According to ML-r2SCAN+rVV10 with HSE06 band edges, Ibam Ba2ZnSb2(110) on F-43m SiGe(110), fit 2 has a valence offset (film less substrate) of 0.09 eV.

According to ML-r2SCAN+rVV10 with HSE06 band edges, a film of Mg2Si(110) on AlP(110) has a valence offset (film less substrate) of 1.37 eV.

At the ML-r2SCAN+rVV10 with HSE06 band edges level, a film of GdScO3(001) on AlGaAs2(100) [zincblende (110)] (remark: 4f levels left out) shows a valence offset (film less substrate) of -2.74 eV.

At the ML-r2SCAN+rVV10 with HSE06 band edges level, a film of rhombohedral GeTe(11-20) on Si3Ge(112) [diamond structure (110)] shows a valence offset (film less substrate) of 0.30 eV.

At the ML-r2SCAN+rVV10 with HSE06 band edges level, R-3c AlF3(01-12) on I-42d AgGaSe2(101), fit 2 shows a valence offset (film less substrate) of -6.67 eV.

According to ML-r2SCAN+rVV10 with HSE06 band edges, a film of CuNbO3(021) on AgBr(100) has a valence offset (film less substrate) of -0.35 eV.

At the ML-r2SCAN+rVV10 with HSE06 band edges level, a film of RbMnF3(100) on Ag4SiO4(101) shows a valence offset (film less substrate) of -0.64 eV.

According to ML-r2SCAN+rVV10 with HSE06 band edges, a film of V2Se9(110) on Cu3TaSe4(100) has a valence offset (film less substrate) of -0.13 eV.

According to ML-r2SCAN+rVV10 with HSE06 band edges, a film of Cu3NbS4(110) on InSe(0001) (P63/mmc) has a valence offset (film less substrate) of 0.52 eV.

According to ML-r2SCAN+rVV10 with HSE06 band edges, P42/mnm RuIn3(101) on Fm-3m ZrO2(110), fit 3 has a valence offset (film less substrate) of 3.36 eV.

According to ML-r2SCAN+rVV10 with HSE06 band edges, a film of ThOS(001) on Bi2Te2Se(0001) has a valence offset (film less substrate) of -1.22 eV.

According to ML-r2SCAN+rVV10 with HSE06 band edges, Pbcn AlTaO4(010) on R-3m RbLaO2(10-14), fit 2 has a valence offset (film less substrate) of -0.36 eV.

According to ML-r2SCAN+rVV10 with HSE06 band edges, a film of Si(110) on CuAlTe2(110) has a valence offset (film less substrate) of 0.33 eV.

At the ML-r2SCAN+rVV10 with HSE06 band edges level, a film of SiC(110) (F-43m) on ZrCoBi(100), lattice match 2 shows a valence offset (film less substrate) of -0.71 eV.

At the ML-r2SCAN+rVV10 with HSE06 band edges level, a film of LiF(100) on GeAsSe(001) shows a valence offset (film less substrate) of -3.41 eV.

According to ML-r2SCAN+rVV10 with HSE06 band edges, a film of AlF3(0001) on B2O3(01-11) has a valence offset (film less substrate) of -3.13 eV.